Approximate values: calculated results with some random noise added.

The table lists the approximate DFT-r2SCAN segregation energy relative to bulk silicon for Cl as an interstitial at the interface of Ge on Si(001) (0.84×10¹⁴ per cm²) (remark: another sort of site lies lower) as about 0.02 eV.
Question: For the ruthenium (11-22) grain boundary containing interstitial carbon (site 1) and interstitial oxygen (site 3), what is the average segregation energy per defect in approximate r2SCAN (Ansatz, on a learned potential's structure, coarse mesh)? Answer: about -1.15 eV.
Within approximate DFT-HSE06, the trap level E_t − E_v (+/0) for the complex formed by a sulfur-on-nitrogen substitution and interstitial nitrogen in 2H-aluminum nitride comes to about 0.91 eV.
Note that the approximate PBE0 pair binding energy (> 0 is attractive) for N_O (q = +4) + H_i (q = +1) -> (N_O–H_i) (q = +5) for the complex formed by a nitrogen-on-oxygen substitution and hydrogen at an interstitial site in InGaZnO4 (IGZO) (P2/m, monoclinic, compositionally ordered alloy) (remark: N_O–H_i(+5) may not be converged; N_O(+4) may not be converged) is -0.9 eV.
Q: What is the approximate DFT-r2SCAN interface segregation energy with respect to a bulk-like site in AlN for Se in place of N at the interface of AlN on GaN(0001) (2.85×10¹⁴ per cm²)? A: -0.88 eV.
The approximate DFT-r2SCAN value of the interface segregation energy with respect to a bulk-like site in In0.5Ga0.5As for interstitial Cu at the In0.5Ga0.5As/InP(001) interface (0.72×10¹⁴ cm⁻²) is about 0.0 eV.
Approximate DFT-r2SCAN puts the migration energy along [0 0 1] for zirconium interstitial migration in polar orthorhombic hafnium oxide (Pca2_1, orthorhombic, charge state +4) (remark: r2SCAN's barrier changed by +0.48 eV from the smaller supercell to the larger, so it may not be converged in the cell's size) at about 3.16 eV.
For Y on Hf's site in HfO2 (Pca21), the trap level E_t − E_v (0/-) at the approximate PBE0 level of theory is 0.84 eV.
